Estimated by a model fitted to DFT

We ran ML-r2SCAN+rVV10 on Sn(100) on BaWO4(001) (scheelite structure) (remark: this method failed a lab check: a work of adhesion's change between two substrates) and found that its work of separation is 0.33 J/m2.

We ran ML-r2SCAN+rVV10 on orthorhombic potassium triselenide (100) deposited on monoclinic zirconium triselenide (001) and found that its work of separation is 0.25 J/m2.